formula, symmetry, functional, predicted bandgap [eV]
C24H22CuN4O4, P-1, ML-hybrid DFT (HSE06), 3.45
V2CrGa2, C2/m, ML-hybrid DFT (HSE06), 0.00